A fitted model's guesses (not first-principles results)

When P₃Sc₄Se (#194) is calculated with ML-r²SCAN+rVV10, the least unscreened plasma energy over polarisations is 0.96 eV.
We ran ML-DFT (r2SCAN) on C₃Ga₈Li₃N₆ (#63) and found that its least unscreened plasma energy over polarisations is 0.36 eV.
When MgLaPd4 (Immm) is calculated with ML-DFT (r2SCAN), the least unscreened plasma energy over polarisations is 3.40 eV.
We ran ML-DFT (r2SCAN) on Al₄Ba₂CuSn₃ (#156) and found that its least unscreened plasma energy over polarisations is 1.31 eV.
When Bi₄N₂Pt₃ (#157) is calculated with ML-r²SCAN+rVV10, the least unscreened plasma energy over polarisations is 2.19 eV.
We ran ML-DFT (r2SCAN) on Ni₅PPd₂SbTi₆ (#115) and found that its least unscreened plasma energy over polarisations is 1.56 eV.
When CaRhSn₂Y (#12) is calculated with ML-DFT (r2SCAN), the least unscreened plasma energy over polarisations is 2.05 eV.
When Bi₄O₄PSb (#47) is calculated with ML-DFT (r2SCAN), the least unscreened plasma energy over polarisations is 1.06 eV.